Values estimated by a neural network for real and hypothetical materials.

| Crystal | Symmetry | Case | Functional | Remark | Result |
|---|---|---|---|---|---|
| orthorhombic BaGeN2 | Pna21 | O_N center | ML-r²SCAN with HSE06 band edges | further charges may be stable | donor level (0/+) above Ev 2.8 eV |
| I-42m V3S(100) on P-62m CaAgAs(10-10) | - | - | ML-r²SCAN+rVV10 | this method failed a lab check | work of separation 2.4 J m⁻² |
| tantalum-hafnium-boron glass (74 at.% Ta, 12 at.% Hf and 14 at.% B) | - | - | ML-DFT-r2SCAN | a learned potential made the glass | mass per unit volume 15.2 g/cc |
| monolayer InSe on Zn(0001) | - | - | ML-r²SCAN+rVV10 | - | rigid work of separation 0.3 J m⁻² |